# Neural-network predictions for materials that may not exist (not calculations)

Crystal & Symmetry & System & Method & Result \\
\hline
intermetallic Sr2Pt2GaBi & I-42d, tetragonal & - & ML-DFT (r2SCAN) & bulk modulus divided by modulus of rigidity 2.7 \\
Co(0001)/Si-ended Ti3SiC2(0001) interface & - & - & ML-r2SCAN+rVV10 & vertical distance across the interface 1.9 angstrom \\
potassium gold iodide (K4Au3I) & R-3m, rhombohedral & - & ML-r2SCAN + SOC & spin splitting ΔE_VB 0.0 meV \\
rhodium bismuth selenide (Rh2BiSe3) & Pm, monoclinic & - & ML-DFT (r2SCAN) & electronic DOS g(E_F) 0.42 per eV per atom \\
Lu4Ge3S12 & R3c, rhombohedral & - & ML-DFT (r2SCAN) & Poisson's ratio σ 0.37 \\
SnAg2CdSeS3 & P1, triclinic & - & ML-r2SCAN+rVV10 and r2SCAN & effective mass of the hole polaron 0.7 m_e \\
Nd2MnGe3 & Pmm2 & - & ML-DFT (r2SCAN) & elastic modulus c66 56 GPa \\
holmium vanadium oxide (HoV3O9) & C2/c, monoclinic & - & ML-r2SCAN+U & volume per atom 17 Å3/atom \\
intermetallic NbNi4Al3 & R-3m, rhombohedral & - & ML-DFT (r2SCAN) & average interband dielectric loss factor ε″ over the 800–2500 nm band 34 \\
hafnium manganese iron arsenide (HfMn2FeAs) & I4mm, tetragonal & - & ML-DFT (r2SCAN) & cohesive energy of the solid 4.4 eV per atom \\
tantalum selenide (Ta3Se4) & P63/m, hexagonal & - & ML-r2SCAN+rVV10 & electronic DOS g(E_F) 0.43 per eV per atom \\
Pd5CoGe4Se2Te2 & P-6m2, hexagonal & - & ML-DFT (r2SCAN) & magnitude of the spin polarisation P at the Fermi energy 1 % \\
RbDy2Li3Te5 & Cmcm & - & ML-r2SCAN+rVV10 & density of states effective mass of holes 0.7 m_e \\
In4CdAs4Te & I-4, tetragonal & - & ML-r2SCAN+rVV10 & estimated minimum direct energy gap 0.2 eV \\
Ca8ZnCd3Bi4P4 & P-1 & - & ML-r2SCAN+rVV10 & arithmetic mean of the phonon frequencies 145 cm-1 \\
Ti2Sr2O5Cl2 & I4/mmm, tetragonal & - & ML-r2SCAN+rVV10 & density of states effective mass of holes 4 m_e \\
bismuth zirconium iridium oxide (BiZrIrO6) & P-31c, trigonal & - & ML-DFT (r2SCAN) & magnitude of the spin polarisation P at the Fermi energy 85 % \\
sodium thallium sulfide (Na5TlS4) & Amm2, orthorhombic & at 300 K & ML-DFT (r2SCAN) & median MFP of heat-carrying phonons 11 nm \\
Cu2Cs2TeO6 (110) surface & C2/m, monoclinic & from the bulk band edges & ML-hybrid DFT (HSE06) & CBM depth below vacuum 1.7 eV \\
AlGa3Cu2Si3Ge & Pmmm & - & ML-DFT (r2SCAN) & elastic modulus c13 57 GPa \\
intermetallic Zr12Zn3Ni3Rh4 & Imm2, orthorhombic & - & ML-DFT (r2SCAN) & ε_2^inter(3 eV) 16 \\
BaPt4P6 & R-3 & - & ML-hybrid DFT (HSE06) & birefringence 0.10 \\
Sr7Ca7Si8Sn6 & I222, orthorhombic & - & ML-DFT (r2SCAN) & bulk modulus divided by modulus of rigidity 1.4 \\
barium strontium titanium oxide (Ba2SrTi4O9) & P31m, trigonal & neutral O monovacancy (V_O), O-rich & ML-r2SCAN+U & change in total magnetic moment 0.0 Bohr magnetons \\